Surrogate-model predictions

formula & space group & system & theory & result \\
\hline
WC-type tantalum nitride & #187 & N-vacancy-assisted migration of N-site Au & ML-estimated r2SCAN & migration barrier 4.9 eV \\
4H-silicon carbide & - & (O$_{\mathrm{C}}$ + Sn$_{\mathrm{Si}}$) complex & ML-estimated HSE06 & binding energy (positive if they attract) (O_C(+1) + Sn_Si(0) → O_C–Sn_Si(+1)) 0.76 eV \\